Estimated by a model fitted to DFT

| Compound | System | Functional | Remark | Result |
|---|---|---|---|---|
| baddeleyite-type HfO2 | Co_i-Vac_Hf complex | estimated HSE | - | binding energy (positive if they attract) (v_Hf(-3) + Co_i(+2) → v_Hf–Co_i(-1)) 4.54 eV |
| 4H-SiC | N_i-Fe_i complex | ML-estimated HSE | shallow levels aren't counted | transition level above valence band (+1/0) 1.74 eV |
| θ-Al2O3 | K_i-Cl_i complex | surrogate HSE | shallow levels aren't counted | transition level above valence band (+2/+1) 1.87 eV |
| Si | interstitial Hf diffusion, +4 charge state | ML-HSE | - | migration barrier 1.58 eV |
| GaN | K_i-Ca_Ga complex | ML-HSE | - | binding energy (positive if they attract) (Ca_Ga(-1) + K_i(+1) → Ca_Ga–K_i(0)) 0.64 eV |